compound & space group & system & functional & remark & result \\
\hline
La4Al2Ga3Pb & Cmcm & - & ML-DFT-r2SCAN & - & compression modulus 58 GPa \\
In$_{0.3125}$Ga$_{0.6875}$As/InP heterostructure, pseudomorphic on GaAs(001) & - & - & ML-HSE06 + SOC & this method failed a lab check & valence band offset ΔE$_v$ (positive if lower in InP) 0.42 eV \\
Re$_3$B–Si(100) interface & - & - & ML-r²SCAN with HSE06 band edges & this method failed a lab check & Schottky barrier Φ$_n$ 0.54 eV \\
C12H10CuN4O4 & Pmc21 & - & ML-HSEsol & - & formation energy from the elements -0.21 eV atom⁻¹ \\
La$_2$SnO$_5$ & P6$_3$/mmc, no. 194 & - & ML-r²SCAN+rVV10 & - & effective mass of a hole (m*$_h$) 2.65 m0 \\
Li$_2$WS$_4$ homobilayer & - & - & ML-r²SCAN+rVV10 & this method failed a lab check & separation energy per unit area 0.179 J/m2 \\
In$_4$As & P$\bar{3}$m1, no. 164 & - & ML-DFT-r2SCAN & - & formation energy from the elements -0.05 eV atom⁻¹ \\
crystalline V3Al on amorphous Al2O3 with 7 O/nm² between them & - & - & ML-DFT-r2SCAN & a learned potential made the glass & work of separation W$_{sep}$ without relaxation 1.56 J/m2 \\
amorphous Sb34Ge20S29Al17 & - & - & ML-DFT-r2SCAN & a learned potential made the glass & static relative permittivity 22.2 \\
nickel(II) phosphate (Ni$_3$(PO$_4$)$_2$) & P$\bar{1}$, no. 2 & - & ML-r²SCAN+U & without LO-TO splitting & highest Γ-point phonon frequency 1142 cm-1 \\
AuScS$_2$ & P2/c, no. 13 & - & ML-DFT-HSE06 & - & formation energy from the elements -1.34 eV atom⁻¹ \\
Cu$_2$GeSeS$_2$ & Imm2, no. 44 & - & ML-DFT-r2SCAN & - & static k value 13.4 \\
amorphous Fe75B20Al5 & - & - & ML-DFT-r2SCAN & a learned potential made the glass & formation energy E$_f$ 0.00 eV atom⁻¹ \\
Mg$_2$Ge$_7$O$_{16}$ & P$\bar{1}$, no. 2 & - & ML-DFT-HSE06 & - & optical dielectric constant 3.38 \\
β-AlGaO$_3$/β-Al$_{1.5}$Ga$_{0.5}$O$_3$ heterostructure, pseudomorphic on β-Al$_{0.25}$In$_{0.25}$Ga$_{1.5}$O$_3$($\bar{2}$01) & - & - & an ML model of a dielectric-dependent hybrid + SOC & this method failed a lab check & conduction band offset ΔE$_c$ (positive if lower in β-AlGaO$_3$) 0.37 eV \\
Ta$_3$Au$_2$In$_2$ & Immm, no. 71 & - & ML-DFT-r2SCAN & - & formation energy from the elements -0.07 eV atom⁻¹ \\
KRbAu2Se2 & Amm2 & - & ML-r²SCAN+rVV10 & - & conduction-band effective mass 0.45 m0 \\
Li$_4$CoFeS$_4$ & Pm, no. 6 & antisite sulfur on the lithium sublattice & ML-r²SCAN with HSE06 band edges & further charges may be stable & (1+/0) defect level above the top of the valence band 0.77 eV \\
melt-quenched amorphous silicon zinc oxynitride (Si$_{0.73}$Zn$_{0.27}$O$_{0.865}$N$_{0.577}$) & - & - & ML-r²SCAN+rVV10 & a learned potential made the glass & mass density ρ$_m$ 3.20 g/cc \\
Cu5Te & C2/m & - & ML-DFT-r2SCAN & - & predicted VBM–CBM gap 0.00 eV \\
Tl in Ti at 400 K & - & - & ML-DFT-r2SCAN & - & Gibbs free energy of grain boundary segregation -0.35 eV \\
crystalline Sb/a-Al$_2$O$_3$ interface & - & - & ML-DFT-r2SCAN & a learned potential made the glass & work of separation W$_{sep}$ without relaxation 0.23 J/m2 \\
CaSnF6 & P312 & - & ML-DFT-HSE06 & - & predicted VBM–CBM gap 8.13 eV \\
MgNi$_4$Pt & F$\bar{4}$3m, no. 216 & one platinum and one magnesium atom with their lattice sites swapped, charge: 0 & ML-DFT-r2SCAN & - & defect formation energy E$_{form}$ of a closely spaced antisite pair 0.97 eV \\